Throughout this document, values are a machine-learned model's estimates of what the named functional would produce, not calculations or measurements. Some random noise has been added.

The predicted relaxed work of adhesion for an interface holding oxygen at 1/3 monolayer coverage between CuZn(110) and A-type sesquioxide-structured La₂O₃(0001) (remark: this method failed a lab check: a work of adhesion's change between two substrates), using surrogate r2SCAN+rVV10, is 1.42 J m⁻².
The surrogate DFT (r2SCAN) number for the relaxed film-substrate work of separation of an overlayer of Ru(0001) on baryte-structured BaSO₄(100) with 2.6e14 atoms/cm² of nitrogen at the buried interface (remark: not checked against measurements) is about 0.3 J m⁻².
For CuPd(110) in contact with anti-anatase-structured Mo₂N(001) across an interface containing 0.42 ML of fluorine (remark: not checked against measurements), the relaxed separation work at the surrogate DFT (r2SCAN) level of theory is about 0.90 J m⁻².
For Cu(111) in contact with Ga₂O₃(100) (β-gallia type) across an interface containing 5.7e14 carbon atoms per square centimetre (remark: this method failed a lab check: a work of adhesion's change between two substrates), we find the surrogate r2SCAN+rVV10 relaxed interfacial work of separation to be about 0.4 J m⁻².
If you need the impurity-modified work of separation for a film of Au(111) on rock salt-structured KCl(001) with 7.7 atoms of oxygen per square nanometre at the interface (remark: this method failed a lab check: a work of adhesion's change between two substrates), surrogate r2SCAN+rVV10 gives 0.4 J m⁻².
The surrogate r2SCAN+rVV10 value of the relaxed separation energy per unit area for La(111) on B-terminated aluminium diboride-structured ZrB₂(0001) with 10.3 oxygen atoms per square nanometre trapped beneath the film (remark: this method has passed no lab check, and failed one on pairs that react) is 0.7 J m⁻².
Surrogate r2SCAN+rVV10 predicts the relaxed film-substrate work of separation for an overlayer of Mo(110) on SrO-terminated cubic perovskite-structured SrTiO₃(001) with 0.44 ML of boron at the buried interface (remark: this method failed a lab check: a work of adhesion's change between two substrates) to be 1.79 J m⁻².
Surrogate DFT (r2SCAN) | an overlayer of Ni(111) on orthorhombic perovskite-structured LaInO₃(100) with a sheet density of 1.2e15 hydrogen atoms per cm² at the buried interface (remark: not checked against measurements) | relaxed separation work | about 0.8 J m⁻²
